Machine-learning estimates, not calculations

ML-predicted HSE06 gives the Lu-Ag pair (LuLa–AgLa) in hexagonal La2O3 (remark: shallow levels aren't counted) a transition level above valence band (+1/0) of 0.68 eV.

surrogate HSE06 gives the Cr-Be pair (Cr_i–Be_i) in monoclinic HfO2 [P2_1/c] a binding energy (positive if they attract) (Be_i(0) + Cr_i(0) → Be_i–Cr_i(0)) of 0.74 eV.

ML-predicted HSE06 gives the Ni-La pair (NiIn–LaIn) in cubic InP [F-43m] (remark: shallow levels aren't counted) a transition level above valence band (0/-1) of 0.34 eV.

estimated HSE06 predicts that the O-Al pair (OSe–AlW) in 2H-WSe2 [P6_3/mmc] (remark: shallow levels aren't counted) has a transition level above valence band (-1/-2) of 0.61 eV.

estimated r2SCAN gives Fe migration by the interstitial mechanism in Y3Al5O12 [Ia-3d] (garnet, charge 0) a migration barrier of 0.43 eV.

estimated HSE06 gives the Fe-C pair (Fe_i–C_O) in alpha-SnO [P4/nmm] a binding energy (positive if they attract) (between neutral defects) of 0.79 eV.

ML-estimated HSE06 predicts that Se on N's site next to interstitial O in wurtzite AlN [P63mc] (remark: shallow levels aren't counted) has a transition level above valence band (+1/-1) of 2.6 eV.

ML-HSE06 gives a pair made of an interstitial vanadium atom and Ca replacing Ga in wurtzite GaN (remark: shallow levels aren't counted) a transition level above valence band (+1/0) of 2.61 eV.

ML-HSE06 predicts that the vacancy-C pair (VSb–CGa) in zinc-blende GaSb has a binding energy (positive if they attract) (C_Ga(-1) + v_Sb(-1) → C_Ga–v_Sb(-2)) of 0.93 eV.

ML-estimated HSE06 predicts that the H-P pair (H_i–P_O) in rutile TiO2 has a binding energy (positive if they attract) (P_O(-1) + H_i(+1) → P_O–H_i(0)) of 0.38 eV.

surrogate HSE06 predicts that a pair made of an interstitial vanadium atom and an O interstitial in β-Ga2O3 [C2/m] has a binding energy (positive if they attract) (O_i(-2) + vanadium_i(+1) → O_i–vanadium_i(-1)) of 1.67 eV.

ML-predicted HSE06 gives the Ge-F pair (GeGa–FAs) in zinc-blende GaAs a binding energy (positive if they attract) (between neutral defects) of 0.84 eV.

ML-estimated HSE06 predicts that the Fe-Zn pair (Fe_i–Zn_C) in 4H-SiC has a binding energy (positive if they attract) (Zn_C(-1) + Fe_i(+1) → Zn_C–Fe_i(0)) of 1.9 eV.

estimated r2SCAN gives interstitial Si diffusion in diamond-cubic Ge (neutral) a migration barrier of 0.64 eV.

surrogate HSE06 gives the Se-Cu pair (SeO–CuGe) in rutile GeO2 (remark: shallow levels aren't counted) a transition level above valence band (+2/+1) of 0.88 eV.

estimated HSE06 gives the Cl-Ca pair (Cl_i–Ca_Cu) in cuprite (Cu2O) (remark: shallow levels aren't counted) a transition level above valence band (+1/0) of 0.35 eV.